SrLa$_2$GaS$_4$ (space group I-42m, tetragonal)
functional: ML-DFT-r2SCAN
estimated electronic band gap: 0.00 eV

TiIn16Al15Sb32 (space group I-4m2)
functional: ML-r2SCAN+rVV10
shear modulus: 24.2 GPa

single-layer WSSe (S side down) on a Cu (110) electrode
functional: ML-r2SCAN+rVV10
work of adhesion W$_{adh}$ for rigid separation: 1.00 J/m^2

In0.6875Al0.3125As0.75Sb0.25/In0.1875Al0.8125As0.6875Sb0.3125 on AlAs0.75Sb0.25(001)
functional: ML-HSE06 + spin-orbit coupling
remark: this method failed a lab check
conduction band offset (In$_{0.1875}$Al$_{0.8125}$As$_{0.6875}$Sb$_{0.3125}$ relative to In$_{0.6875}$Al$_{0.3125}$As$_{0.75}$Sb$_{0.25}$): 0.51 eV

Pt (001)/LiAlO$_2$ (100) stack
functional: ML-r2SCAN+rVV10 with HSE06 band edges
n-type Schottky barrier height: 3.06 eV

Hf$_2$Fe$_3$Co (space group R-3m, rhombohedral), (01-12) face
functional: ML-RPBE
H adsorption energy (RPBE): -0.79 eV

Fe$_2$CuGe (space group P6$_3$/mcm, hexagonal)
functional: ML-DFT-r2SCAN
unscreened plasma frequency: 4.31 eV

Li$_2$CdSiSe$_4$ (space group Pmn2$_1$, orthorhombic)
functional: ML-r2SCAN+rVV10
enthalpy of formation: -0.96 eV per atom

Mn3F9Co (space group P1), (12-2) surface
functional: ML-DFT-r2SCAN
adsorption energy of H$_2$O calculated with the r²SCAN functional: -1.15 eV

AlInPd$_3$W (space group P-3m1, trigonal), (0001) face
functional: ML-RPBE
O adsorption energy (RPBE): 1.36 eV

single-layer SnS on a Mo (111) electrode
functional: ML-r2SCAN+rVV10
work of adhesion W$_{adh}$ for rigid separation: 3.86 J/m^2

Hf$_3$Cu$_2$Al (space group P4/mmm, tetragonal)
functional: ML-DFT-r2SCAN
shear modulus: 46.3 GPa